Machine-learning estimates, not calculations

- 3C-SiC, diffusion of Si-site Na via Si vacancies, q = +1: ML-predicted DFT (r2SCAN) migration barrier 5.19 eV
- C (Fd-3m), Bi on C's site next to Ge on C's site: estimated hybrid DFT (HSE06) binding energy (positive if they attract) (Fermi level at the conduction band's bottom) -1.34 eV
- Si, pair made of a substitutional Cl atom and Fe in an interstitial position: surrogate hybrid DFT (HSE06) binding energy (positive if they attract) (Cl_Si(+1) + Fe_i(0) → Cl_Si–Fe_i(+1)) 1.09 eV
- m-HfO2, pair made of In substituting for Hf and La substituting for Hf: estimated hybrid DFT (HSE06) (remark: shallow levels aren't counted) transition level above valence band (+1/0) 0.35 eV